Within ML-hybrid DFT (HSE06), a C substitutional on B in monoclinic Tl3BSe3 (P21/m) (remark: further charges may be stable) is found to have an E(0/-) - E_VBM of 0.61 eV. Within ML-r²SCAN+rVV10, the (01-12) face of rhombohedral barium neptunium chloride BaNpCl6 (R-3) (from the bulk band edges) is found to have an ionisation energy of 7.22 eV. Within ML-DFT (r2SCAN), the Ga–Ta antisite pair in Heusler GaTaCo2 (charge: 0) is found to have an E_f (close antisite pair) of 2.11 eV. the PbHf0.75Ti0.25O3/Ba0.5Pb0.5HfO3 interface, (001) orientation, at the in-plane lattice constant of Ba0.5Sr0.5Zr0.75Ti0.25O3 was studied in an ML model of a dielectric-dependent hybrid + spin-orbit coupling (remark: this method failed a lab check), where its conduction band offset Ec(Ba0.5Pb0.5HfO3) − Ec(PbHf0.75Ti0.25O3) equals 0.67 eV. Within ML-DFT (r2SCAN), platinum containing dissolved barium at 750 kelvin is found to have a free energy of grain boundary segregation of -1.93 eV. The (11-20) face of hexagonal calcium molybdenum oxide Ca2Mo3O8 (P63mc) was studied in ML-DFT (r2SCAN), where its surface energy equals 1.10 J m-2. Within ML-r²SCAN with HSE06 band edges, a Mg substitutional on La in rhombohedral LaBa2PO6 (R-3) (growth conditions most conducive to defect formation) (remark: further charges may be stable) is found to have a formation energy with the Fermi level at midgap of -0.59 eV. molybdenum containing dissolved rhodium at 550 kelvin was studied in ML-DFT (r2SCAN), where its free energy of grain boundary segregation equals -1.26 eV. a-Si0.9Zr0.1O0.706N0.863 was studied in ML-DFT (r2SCAN) (remark: a learned potential made the glass), where its static relative permittivity εr equals 7.8. hexagonal cesium gallium fluoride Cs3Ga2F9 (P63/mmc) was studied in ML-r²SCAN+U (remark: without LO-TO splitting), where its top zone-centre optical mode equals 584 cm⁻¹. orthorhombic Ni-Pd-Pt-Rh compound NiPdPt5Rh5 (Cmmm) was studied in ML-hybrid DFT (HSE06), where its predicted bandgap energy equals 0.00 eV. In0.625Al0.25Ga0.125As/GaAs0.3125Sb0.6875 on InP(001) was studied in ML-HSE06 + spin-orbit coupling (remark: this method failed a lab check), where its conduction band offset Ec(GaAs0.3125Sb0.6875) − Ec(In0.625Al0.25Ga0.125As) equals 0.39 eV. amorphous Al67Y25Zr8 oxynitride with 38% N was studied in ML-r²SCAN+rVV10 (remark: a learned potential made the glass), where its tensile modulus equals 149 GPa. Within ML-r²SCAN+rVV10, a bilayer of SnGaP2Se6 (remark: this method failed a lab check) is found to have a work of separation W_sep of 0.258 J m-2. Within ML-DFT (r2SCAN), trigonal scandium magnesium nickel antimonide ScMgNi2Sb2 (P-3m1) is found to have a ħω_p of 3.95 eV. A dilute Pd impurity in hexagonal scandium (Sc) (P63/mmc) was studied in ML-DFT (r2SCAN), where its solution energy relative to the elemental solute equals -1.13 eV.